{"compound": "Yb(110)/ErNiSb(110)", "method": "ML-r²SCAN+rVV10 with HSE06 band edges", "remark": "this method failed a lab check; 4f levels left out", "ΦBp [eV]": 0.1}
{"compound": "Ti2GaC(0001)/AlInAs2(100) [zincblende (110)], lattice match 4", "method": "ML-r²SCAN+rVV10 with HSE06 band edges", "remark": "this method failed a lab check", "ΦBp [eV]": 1.1}
{"compound": "NiSi2(111)/BiCuS2(001)", "method": "ML-r²SCAN+rVV10 with HSE06 band edges", "remark": "this method failed a lab check", "ΦBp [eV]": 1.2}
{"compound": "P21/c MoO2(010) on P3121 GeO2(10-10)", "method": "ML-r²SCAN+rVV10 with HSE06 band edges", "remark": "this method failed a lab check", "ΦBp [eV]": 4.0}
{"compound": "Sc5Ge3(0001)/AlN(11-20)", "method": "ML-r²SCAN+rVV10 with HSE06 band edges", "remark": "this method failed a lab check", "ΦBp [eV]": 3.4}
{"compound": "Pm-3m ZrRh3(110) on Fm-3m MgO(100), fit 2", "method": "ML-r²SCAN+rVV10 with HSE06 band edges", "remark": "this method failed a lab check", "ΦBp [eV]": 3.6}
{"compound": "P63/mmc Hf2S(0001) on P-3m1 SrMg2Sb2(0001)", "method": "ML-r²SCAN+rVV10 with HSE06 band edges", "remark": "this method failed a lab check", "ΦBp [eV]": 1.1}
{"compound": "PtTe(0001)/Bi2Te2Se(0001)", "method": "ML-r²SCAN+rVV10 with HSE06 band edges", "remark": "this method failed a lab check", "ΦBp [eV]": 0.6}
{"compound": "ZrN(100)/tetragonal ZrO2(100)", "method": "ML-r²SCAN+rVV10 with HSE06 band edges", "remark": "this method failed a lab check", "ΦBp [eV]": 4.7}
{"compound": "Nb4AlC3(0001)/GaAs(110)", "method": "ML-r²SCAN+rVV10 with HSE06 band edges", "remark": "this method failed a lab check", "ΦBp [eV]": 0.9}
{"compound": "Ni3P(100)/Th2N2Te(101)", "method": "ML-r²SCAN+rVV10 with HSE06 band edges", "remark": "this method failed a lab check", "ΦBp [eV]": 0.9}
{"compound": "Ti2AlC(0001)/InI(010)", "method": "ML-r²SCAN+rVV10 with HSE06 band edges", "remark": "this method failed a lab check", "ΦBp [eV]": 0.8}